Predictions of a model fitted to DFT for possibly hypothetical materials (not first-principles results).

MgSeO4 [Pbcn] was studied in ML-HSE06, where its estimated least direct gap with spin-orbit coupling equals 4.99 eV.
Cs2TlSbF6 [P4/mcc] was studied in ML-r²SCAN, where its estimated least direct gap with spin-orbit coupling equals 2.97 eV.
SrAl2SnS6 [R3] was studied in ML-HSE06, where its estimated least direct gap with spin-orbit coupling equals 2.18 eV.
Li2BiSbTe4 [P2/m] was studied in ML-r²SCAN, where its estimated least direct gap with spin-orbit coupling equals 0.63 eV.
Within ML-r2SCAN+rVV10, Sr3Ce2HfP6 [C2/m] is found to have an estimated least direct gap with spin-orbit coupling of 0.70 eV.
Within ML-HSE06, K2TeCl4 [I4/mmm] is found to have an estimated least direct gap with spin-orbit coupling of 3.11 eV.
Sc3GaS6 [Cmc21] was studied in ML-r2SCAN+rVV10, where its estimated least direct gap with spin-orbit coupling equals 2.07 eV.
Within ML-r2SCAN+rVV10, Rb5Li3Cd3Te7Se2 [P-1] is found to have an estimated least direct gap with spin-orbit coupling of 1.12 eV.
Within ML-GW (G₀W₀@r2SCAN), Ir2US6 [P42/mnm] is found to have an estimated least direct gap with spin-orbit coupling of 0.98 eV.
Within ML-r²SCAN, Ba2AcTaO6 [R-3] is found to have an estimated least direct gap with spin-orbit coupling of 4.20 eV.
Within ML-r²SCAN, KCa(OCN)3 [Pnma] is found to have an estimated least direct gap with spin-orbit coupling of 5.44 eV.
Within ML-HSE06, ZrPtPb [F-43m] is found to have an estimated least direct gap with spin-orbit coupling of 1.67 eV.
sodium aurate [Cmcm] was studied in ML-r²SCAN, where its estimated least direct gap with spin-orbit coupling equals 1.97 eV.
Bi2O2(SeO4) [Ccce] was studied in ML-GW (G₀W₀@r2SCAN), where its estimated least direct gap with spin-orbit coupling equals 3.81 eV.
Within ML-HSE06, praseodymium phosphate [P21] (remark: 4f levels left out) is found to have an estimated least direct gap with spin-orbit coupling of 7.24 eV.
TlNbSe3 [Pnma] was studied in ML-r2SCAN+rVV10, where its estimated least direct gap with spin-orbit coupling equals 0.25 eV.
Within ML-r²SCAN, Nb4Co5As5 [I-4] is found to have an estimated least direct gap with spin-orbit coupling of 1.36 eV.
B8H12BiCu2Br5N4 [P-1] was studied in ML-HSE06, where its estimated least direct gap with spin-orbit coupling equals 2.55 eV.
Within ML-HSE06, La2Zn2O5 [C2/c] is found to have an estimated least direct gap with spin-orbit coupling of 4.15 eV.
La2Hf2CdAs2O12 [C2/m] was studied in ML-HSE06, where its estimated least direct gap with spin-orbit coupling equals 4.45 eV.
Within ML-HSE06, Rb2PtO2 [P-42m] is found to have an estimated least direct gap with spin-orbit coupling of 3.15 eV.
Within ML-r2SCAN+rVV10, CH6BeBr3P [Pc] is found to have an estimated least direct gap with spin-orbit coupling of 5.13 eV.
Within ML-r²SCAN, sodium holmium fluoride [I4/mcm] (remark: 4f levels left out) is found to have an estimated least direct gap with spin-orbit coupling of 7.80 eV.
Within ML-HSE06, Cs2(OH)Cl [P21/m] is found to have an estimated least direct gap with spin-orbit coupling of 5.38 eV.